Machine-learning estimates, not calculations

1. tetragonal Pt3Ge (101)/cubic Pt (110): surrogate r2SCAN+rVV10 work of separation 3.66 J/m²
2. Pm-3m HoRh(110) on Cmcm YGe(111): surrogate r2SCAN+rVV10 work of separation 2.46 J/m²
3. orthorhombic Zr3AlN (001)/orthorhombic LaRh (001): surrogate r2SCAN+rVV10 work of separation 2.58 J/m²
4. SiC (110) (F-43m)/monoclinic Cu2SiS3 (010): surrogate r2SCAN+rVV10 work of separation 2.1 J/m²
5. cubic MgAu (110)/tetragonal Ag2ZnSnS4 (001): surrogate r2SCAN+rVV10 (remark: this method failed a lab check: work of separation) work of separation 0.97 J/m²
6. P42/mnm MgF2(100) on I41/amd TbPO4(100): surrogate r2SCAN+rVV10 work of separation 0.84 J/m²
7. orthorhombic PtGe2 (110)/tetragonal MnGa (001): surrogate r2SCAN+rVV10 work of separation 2.84 J/m²
8. P6422 TaSi2(10-11) on Fm-3m Ir2P(111): surrogate r2SCAN+rVV10 work of separation 3.75 J/m²
9. Pd(001) on B-ended YB2(0001) (aluminium diboride structure): surrogate r2SCAN+rVV10 (remark: this method has passed no lab check, and failed one on pairs that react) work of separation 5.12 J/m²
10. Fm-3m Ar(111) on P42/mnm GeO2(100): surrogate r2SCAN+rVV10 work of separation 0.14 J/m²
11. cubic LaSn3 (110)/cubic InP (110): surrogate r2SCAN+rVV10 (remark: this method failed a lab check: work of separation) work of separation 1.05 J/m²
12. orthorhombic HfGe2 (010)/cubic LaZn (111): surrogate r2SCAN+rVV10 work of separation 2.46 J/m²
13. Fm-3m PrH2(111) on C2/m TaSb2(20-1): surrogate r2SCAN+rVV10 work of separation 1.59 J/m²
14. Fm-3m Au(110) on P63/mmc LaSeF(10-10): surrogate r2SCAN+rVV10 (remark: this method failed a lab check: work of separation) work of separation 0.58 J/m²
15. tetragonal Pt2Si (101)/rhombohedral KSmS2 (0001): surrogate r2SCAN+rVV10 (remark: this method failed a lab check: work of separation) work of separation 0.45 J/m²
16. orthorhombic Ir2Si (010)/monoclinic ScNbO4 (110): surrogate r2SCAN+rVV10 (remark: this method failed a lab check: work of separation) work of separation 1.19 J/m²
17. Pnnm CrB4(101) on Pm-3m NdCd(100): surrogate r2SCAN+rVV10 work of separation 3.79 J/m²
18. I4/mmm MoSi2(001) on R-3m Bi2Te3(0001): surrogate r2SCAN+rVV10 (remark: this method failed a lab check: work of separation) work of separation 0.65 J/m²
19. cubic ErMg (100)/hexagonal Pt2Si3 (10-10): surrogate r2SCAN+rVV10 work of separation 3.25 J/m²
20. Al-terminated 312 MAX-type Ti3AlC2 (0001)/Zn (0001) interface: surrogate r2SCAN+rVV10 (remark: this method has passed no lab check, and failed one on pairs that react) work of separation 1.79 J/m²
21. monoclinic Nb2Se3 (10-1)/monoclinic TaON (100): surrogate r2SCAN+rVV10 (remark: this method failed a lab check: work of separation) work of separation 0.54 J/m²
22. cubic VN (100)/cubic TiW (110) [bcc (110)]: surrogate r2SCAN+rVV10 work of separation 3.81 J/m²
23. cubic HgPo (100)/orthorhombic YGe3 (010): surrogate r2SCAN+rVV10 work of separation 1.95 J/m²
24. orthorhombic KNbO3 (100)/tetragonal Ga2AsP (100) [zincblende (110)]: surrogate r2SCAN+rVV10 work of separation 0.42 J/m²